Neural-network predictions for possibly hypothetical materials.

CuPbBr2F2 in C2/m was studied in ML-r2SCAN (remark: without LO-TO splitting), where its maximum zone-center phonon frequency (no LO-TO splitting) equals 419 cm^-1.
MgGaAlS4 in I-4 was studied in ML-r2SCAN+rVV10 (remark: without LO-TO splitting), where its maximum zone-center phonon frequency (no LO-TO splitting) equals 443 cm^-1.
Within ML-r2SCAN, WPd(SiO4)2 in C2/m (remark: without LO-TO splitting) is found to have a maximum zone-center phonon frequency (no LO-TO splitting) of 1133 cm^-1.
Ag3PSe4 in C2 was studied in ML-r2SCAN+rVV10 (remark: without LO-TO splitting), where its maximum zone-center phonon frequency (no LO-TO splitting) equals 417 cm^-1.
Within ML-r2SCAN, LaSi2 in C2/m (remark: without LO-TO splitting) is found to have a maximum zone-center phonon frequency (no LO-TO splitting) of 443 cm^-1.
Within ML-r2SCAN+U, AgCoF4 in C2/m (remark: without LO-TO splitting) is found to have a maximum zone-center phonon frequency (no LO-TO splitting) of 544 cm^-1.
Within ML-r2SCAN, Sr2Cu2AlF12 in P-1 (remark: without LO-TO splitting) is found to have a maximum zone-center phonon frequency (no LO-TO splitting) of 640 cm^-1.
Rh2Cd in Pnma was studied in ML-r2SCAN (remark: without LO-TO splitting), where its maximum zone-center phonon frequency (no LO-TO splitting) equals 228 cm^-1.